# Learned estimates of DFT results for possibly hypothetical materials (not simulated directly)

Calculations on MgPdTeO₆ (P1̄) (at 300 K) with ML-r2SCAN yield a lattice part of the thermal conductivity along c of 10 W/mK.
Calculations on Sc₃NS₃ (Pmn2₁) (at 300 K) with ML-r2SCAN yield a lattice part of the thermal conductivity along c of 4 W/mK.
With ML-r2SCAN, we obtain for Cs₃B₆H₁₂Se₄Br (P6₃mc) (at 300 K) a lattice part of the thermal conductivity along c of 0.6 W/mK.
With ML-r2SCAN, we obtain for Al₂ZnTe₂Se₂ (I4̄2m) (at 300 K) a lattice part of the thermal conductivity along c of 7 W/mK.
With ML-r2SCAN, we obtain for Na₄CuAgAs₂ (C2/m) (at 300 K) a lattice part of the thermal conductivity along c of 1.7 W/mK.
Calculations on Rb₂Hg₃Te₄ (Ibam) (at 300 K) with ML-r²SCAN+rVV10 yield a lattice part of the thermal conductivity along c of 0.31 W/mK.
Calculations on Sr2AuN (R3m) (at 300 K) with ML-r2SCAN yield a lattice part of the thermal conductivity along c of 1.0 W/mK.
Calculations on Cd4MnSe5 (Cm) (at 300 K) with ML-r2SCAN yield a lattice part of the thermal conductivity along c of 4 W/mK.
With ML-r2SCAN, we obtain for Na3Zn9Sb4As11 (Amm2) (at 300 K) a lattice part of the thermal conductivity along c of 0.9 W/mK.
Calculations on AgCsSe₂ (P4₂/m) (at 300 K) with ML-r²SCAN+rVV10 yield a lattice part of the thermal conductivity along c of 1.0 W/mK.
Calculations on Ca₂BiH (P4/nmm) (at 300 K) with ML-r2SCAN yield a lattice part of the thermal conductivity along c of 2.6 W/mK.
Calculations on CuHgErSe₃ (Cm) (at 300 K) with ML-r²SCAN+rVV10 yield a lattice part of the thermal conductivity along c of 0.8 W/mK.
With ML-r2SCAN, we obtain for ZnSO₃ (R3̄c) (at 300 K) a lattice part of the thermal conductivity along c of 2.2 W/mK.
With ML-r2SCAN, we obtain for SrLu₂O₄ (Pnma) (at 300 K) a lattice part of the thermal conductivity along c of 4 W/mK.
Calculations on YBiIr2S2 (P-3m1) (at 300 K) with ML-r2SCAN yield a lattice part of the thermal conductivity along c of 2.2 W/mK.
With ML-r2SCAN, we obtain for BaLu2O4 (Cmcm) (at 300 K) a lattice part of the thermal conductivity along c of 6 W/mK.